## La5AsS4 in #139
ML-r²SCAN results
modulus of rigidity: 43 GPa

## ZnGa2S4 in #82
ML-PBEsol results
bulk modulus: 51 GPa